Surrogate-model predictions

Formula & Functional & Remark & Result \\
\hline
R-3c LaCuO3(01-12) on P6/mmm HfB2(11-20) & ML-predicted r2SCAN+rVV10 & - & work of separation (WoS) 4.54 J m⁻² \\
Mo(110) deposited on IrO2(101) & ML-predicted r2SCAN+rVV10 & this method has passed no lab check, and failed one on pairs that react & interfacial cleavage energy 4.95 J m⁻² \\
As2Te3(100) on top of orthorhombic BaTiO3(100) & ML-predicted r2SCAN+rVV10 & - & work of separation (WoS) 0.3 J m⁻² \\
P-4m2 AlInAs2(100) [zincblende (110)] on I-42d CuInSe2(101) & ML-predicted r2SCAN+rVV10 & - & work of separation (WoS) 0.8 J m⁻² \\
KO(010) on top of OsSb2(101) & ML-predicted r2SCAN+rVV10 & - & work of separation (WoS) 0.85 J m⁻² \\
Pm-3m TiRu(111) on Fd-3m TiW(111) [bcc (111)] & ML-predicted r2SCAN+rVV10 & - & work of separation (WoS) 6.88 J m⁻² \\
Cu3Au(110) on top of PtSn2(110) & ML-predicted r2SCAN+rVV10 & - & work of separation (WoS) 2.22 J m⁻² \\
Imm2 Cu2SnTe3(101) on P-3m1 Ti2O(0001) & ML-predicted r2SCAN+rVV10 & - & work of separation (WoS) 2.96 J m⁻² \\
TiAl3(112) on top of SiGe(110) & ML-predicted r2SCAN+rVV10 & this method failed a lab check: work of separation & work of separation (WoS) 2.42 J m⁻² \\
PtSi(011) on top of BaGeO3(001) & ML-predicted r2SCAN+rVV10 & this method failed a lab check: work of separation & work of separation (WoS) 1.42 J m⁻² \\
Mo(100) on top of NbC(100) & ML-predicted r2SCAN+rVV10 & - & work of separation (WoS) 5.58 J m⁻² \\
Mo2B(001) on top of Nb3Sn(100) & ML-predicted r2SCAN+rVV10 & - & work of separation (WoS) 4.83 J m⁻² \\
MnIr(112) on top of K3Sb(0001) & ML-predicted r2SCAN+rVV10 & this method failed a lab check: work of separation & work of separation (WoS) 1.27 J m⁻² \\
P63/mmc Lu(10-10) on Pnma CaTiO3(010) & ML-predicted r2SCAN+rVV10 & this method failed a lab check: work of separation & work of separation (WoS) 2.83 J m⁻² \\
TaGe2(10-10) on top of monoclinic HfZrO4(001) [ferroelectric hafnia (100)] & ML-predicted r2SCAN+rVV10 & this method failed a lab check: work of separation & work of separation (WoS) 1.63 J m⁻² \\
SiTe2(01-11) on top of AgAlTe2(110) & ML-predicted r2SCAN+rVV10 & this method failed a lab check: work of separation & work of separation (WoS) 0.2 J m⁻² \\
TiH2(101) on top of Fe3Al2Si3(001) & ML-predicted r2SCAN+rVV10 & this method failed a lab check: work of separation & work of separation (WoS) 2.52 J m⁻² \\
Hf2Ge(101) on top of NaRhO2(10-14) & ML-predicted r2SCAN+rVV10 & this method failed a lab check: work of separation & work of separation (WoS) 2.6 J m⁻² \\
I-42m Ag2ZnSnS4(001) on R-3m SmSI(0001) & ML-predicted r2SCAN+rVV10 & - & work of separation (WoS) 0.31 J m⁻² \\
CuPd(110) deposited on β-silicon nitride-type Si3N4(10−10) & ML-predicted r2SCAN+rVV10 & this method failed its lab check & interfacial cleavage energy 2.31 J m⁻² \\
I-4 Ni3P(110) on I4/mcm Hf2Si(001) & ML-predicted r2SCAN+rVV10 & - & work of separation (WoS) 4.17 J m⁻² \\
Hf3Te2(001) on top of 4H SiC(11-20) & ML-predicted r2SCAN+rVV10 & this method failed a lab check: work of separation & work of separation (WoS) 0.68 J m⁻² \\
BaNb4O6(001) on top of LiI(110) & ML-predicted r2SCAN+rVV10 & this method failed a lab check: work of separation & work of separation (WoS) 0.41 J m⁻² \\
MoN(10-10) on top of Sr3Ti2O7(001) & ML-predicted r2SCAN+rVV10 & this method failed a lab check: work of separation & work of separation (WoS) 1.61 J m⁻² \\
PdSb2(100) on top of BP(100) & ML-predicted r2SCAN+rVV10 & this method failed a lab check: work of separation & work of separation (WoS) 2.21 J m⁻² \\
P-6m2 ZrTe(10-10) on I4/mmm Y2BiO2(103) & ML-predicted r2SCAN+rVV10 & - & work of separation (WoS) 0.71 J m⁻² \\
Si(111) on top of FeF2(001) & ML-predicted r2SCAN+rVV10 & - & work of separation (WoS) 1.71 J m⁻² \\
Ir(111) on top of BaNb7O9(001) & ML-predicted r2SCAN+rVV10 & - & work of separation (WoS) 2.04 J m⁻² \\
Bi2Al4O9(010) on top of BP(110) & ML-predicted r2SCAN+rVV10 & - & work of separation (WoS) 0.69 J m⁻² \\
Sr2Nb5O9(001) on top of tetragonal BaTiO3(100) & ML-predicted r2SCAN+rVV10 & this method failed a lab check: work of separation & work of separation (WoS) 3.36 J m⁻² \\
La2O2S(0001) on top of SrWO4(101) & ML-predicted r2SCAN+rVV10 & - & work of separation (WoS) 0.75 J m⁻² \\
ScRh3(100) on top of IrGe(011) & ML-predicted r2SCAN+rVV10 & - & work of separation (WoS) 3.55 J m⁻² \\